Estimated by a model fitted to DFT

formula, functional, remark, work of separation W_sep [J/m^2]
cubic NaH(100)/cubic SrTiO3(100), estimated r²SCAN+rVV10, -, 1.01
hexagonal NbSe2(0001)/orthorhombic Zr3AlN(001), estimated r²SCAN+rVV10, -, 2.55
hexagonal LaSeF(10-14)/tetragonal Ba3In2O6(001), estimated r²SCAN+rVV10, -, 0.98
Re(0001) on IrO2(100) (rutile structure), estimated r²SCAN+rVV10, "this method has passed no lab check, and failed one on pairs that react", 3.83
hexagonal Pd2Si(11-21)/hexagonal Ti3Al(10-10), estimated r²SCAN+rVV10, -, 3.86
Pnma LaCrO3(110) on P-3m1 Ge2As2Te5(0001), estimated r²SCAN+rVV10, -, 0.39
tetragonal ZnAl2Te4(100)/rhombohedral CuCrO2(1-102), estimated r²SCAN+rVV10, -, 0.53
monoclinic LaTaO4(001)/cubic KHgF3(110), estimated r²SCAN+rVV10, -, 1.21